Estimates, from a fitted model

For each compound: ML-estimated forbidden gap [eV]; ML-estimated formation enthalpy [eV/atom]; ML-estimated Debye characteristic temperature [K]
CrO7Pr5S2: 2.2, -3.3, 360
La5NdO10Zn [P21/c]: 4.8, -3.5, 380
CaFFeSe: 1.8, -2.2, 290
As0.5Zr0.5N0.77O1.23: 3.5, -1.8, 410
Ca2MnO3.92S0.08: 1.8, -2.8, 540
EuNaS4Si [P21]: 1.8, -1.5, 240
Pb0.5Sn0.5Se: 0.23, -0.46, 180
Rb1.56Ni0.9Ti7.1O16: 2.5, -3.0, 530
In2O11Sr3Zn5: 3.1, -2.2, 390
Ga2MgS6Si: 3.7, -1.1, 320
Eu2GeSe3 [Imm2]: 1.6, -1.6, 220
Al0.94In0.06SiAgS4: 3.5, -0.9, 290
GePS4Tl: 2.5, -0.40, 180
BaCsPSe4: 2.9, -1.3, 140
N2NiP2S2 [C2/m]: 2.0, -0.30, 320
Ti0.94Sn0.06Se2: 0.06, -1.2, 230
CoHNaO5S: 3.9, -1.6, 440
Al2Nd6O25PbTi6: 3.5, -3.4, 480
Sr0.8Ba0.2O: 4.9, -3.0, 380
Br6Cs2HY: 5.4, -1.9, 130
Li2Nb4O19Se4: 3.6, -2.0, 370
BIn2O12V3: 2.9, -2.3, 400
S5V: 1.2, -0.48, 220
Na2Se6Si2Zn [I4/mcm]: 2.9, -0.9, 200